Estimated by a model fitted to DFT

With ML-estimated HSE06, we obtain for Al substituting for Zn adjacent to one Co atom in an interstitial position in wurtzite ZnO a binding energy (positive if they attract) (Al_Zn(+1) + Co_i(+1) → Al_Zn–Co_i(+2)) of -0.7 eV.

With estimated HSE06, we obtain for the K interstitial and Sc on the Al sublattice side by side in wurtzite AlN a binding energy (positive if they attract) (between neutral defects) of 0.35 eV.

Calculations on the P_Al-W_Al pair in θ-Al2O3 with ML-predicted HSE06 yield a binding energy (positive if they attract) (P_Al(+2) + W_Al(+3) → P_Al–W_Al(+5)) of -2.4 eV.

With ML-estimated HSE06, we obtain for Cd at a site normally held by W directly beside interstitial Cr in 2H-WS2 (P63/mmc) a complex binding energy for total charge -1 of 2.35 eV.

Calculations on the nearest-neighbour pair of one Si atom in place of a host Zr atom and Mg occupying one Hf site in Hf0.5Zr0.5O2 in hafnia's polar orthorhombic form, with Hf and Zr in alternate (001) planes with ML-estimated HSE06 yield a complex binding energy with E_F at the conduction band's bottom of -0.2 eV.

Calculations on As occupying one O site directly beside Ag substituting for Hf in monoclinic HfO2 (P21/c) with ML-HSE06 yield a binding energy (positive if they attract) (Fermi level at mid-gap) of 1.44 eV.

Calculations on Cl replacing an O atom next to W on the Zr site in monoclinic ZrO2 with estimated HSE06 yield a fixed-charge binding energy (q = +1) of 0.34 eV.

With ML-HSE06, we obtain for a nearest-neighbor pair of a Cu atom at an interstitial site and a Zn atom occupying a C site in 4H-SiC a binding energy associated with Zn_C(-1) + Cu_i(+1) → Zn_C–Cu_i(0) of 1.35 eV.

Calculations on In on Ge's site next to vanadium (V, which isn't a vacancy) on Ge's site in diamond-cubic Ge (Fd-3m) with surrogate DFT-HSE06 yield a binding energy (p-type limit, EF = Ev, positive if bound) of 0.65 eV.

Calculations on P on C's site next to interstitial vanadium (V, which isn't a vacancy) in C (Fd-3m) with ML-HSE06 yield a binding energy for (P(C)–vanadium(i))^+1 formed from P(C)^+1 + vanadium(i)^0 (positive = bound) of 0.84 eV.

With ML-HSE06, we obtain for interstitial C next to interstitial Fe in diamond cubic Si a neutral complex dissociation energy of 1.5 eV.

With surrogate HSE06, we obtain for a complex of one Mg atom in place of a host Ga atom and the F_i defect at nearest-neighbour separation in crystalline InGaZnO4, with Ga and Zn ordered in rows a binding energy of the -2 complex of -0.01 eV.

Calculations on the C_Ga-Y_Ga complex in alpha-GaN with ML-HSE06 yield a pair binding energy at total charge 0 of 0.75 eV.

With ML-estimated HSE06, we obtain for a nearest-neighbor pair of a Li atom at an interstitial site and Te in place of one As atom in zinc-blende GaAs (F-43m) a binding energy for E_F pinned at mid-gap of -0.34 eV.

Calculations on a Si atom occupying an O site beside Al replacing a Ga atom in monoclinic Ga2O3 with surrogate HSE06 yield a binding energy at E_F = the host's own trapped hole's level of 0.22 eV.

With estimated HSE06, we obtain for the V_Si-Fe_i complex in α-quartz SiO2 a E_B (neutral) of 5.64 eV.

With ML-HSE06, we obtain for substitutional Ti on the Si site and one La atom in place of a host Si atom on neighbouring sites in β-Si3N4 (P63/m) a binding energy of the complex formed via La_Si(-1) + Ti_Si(0) → La_Si–Ti_Si(-1) of 0.26 eV.

With ML-predicted HSE06, we obtain for a Ga atom occupying a B site next to interstitial H in hexagonal BN a fixed-charge binding energy for Ga_B(0) + H_i(+1) → Ga_B–H_i(+1) of 0.74 eV.

Calculations on the Nb_Ge-V_O complex in quartz-type GeO2 with ML-predicted HSE06 yield an energy released by the reaction Nb_Ge(+1) + v_O(0) → Nb_Ge–v_O(+1) of -0.18 eV.